These calculated values have been blurred a little, so none is exact

Q: What does approximate HSE06 give for a complex of an interstitial Cu atom and S on the O site (Cuᵢ–S(O)) in monoclinic HfO₂ (remark: S_O–Cu_i(+6) may not be converged; a level of S_O–Cu_i may be missing)?
A: The (6+/4+) thermodynamic transition level above the valence band edge is 0.69 eV.